CrCaO4(100) surface [Cmcm]; ML-r2SCAN; VBM depth below vacuum 7.69 eV
ZnBiS3(0001) surface [R-3]; ML-r2SCAN+rVV10; VBM depth below vacuum 5.86 eV
ZnSc2Ba2O6(231) surface [Ima2]; ML-r2SCAN; VBM depth below vacuum 4.42 eV
CuSi26C28(010) surface [Pmn2_1]; ML-r2SCAN; VBM depth below vacuum 5.20 eV